Approximate values from a learned model.

When orthorhombic KLuCuF<sub>6</sub> (Pnma) is calculated with ML-PBE0, the optical dielectric constant is 2.15.